Surrogate-model predictions for real and hypothetical materials (not calculations)

Crystal; Space group; Method; Result
V₂La₁₅BaCl₂₈; P4mm, tetragonal; ML-r2SCAN+rVV10; magnetisation 0.020 T
Ag₆RuMg; P4/mmm, tetragonal; ML-r2SCAN meta-GGA; permittivity at 633 nm (ε1) -10.8
In₄YLa₁₅; P4/mmm, tetragonal; ML-r2SCAN meta-GGA; resistivity times mean free path along best axis 19.3 ×10⁻¹⁶ Ω m²
SrGeOTe2; P212121; ML-r2SCAN meta-GGA; size of hydrostatic d 0.33 pC/N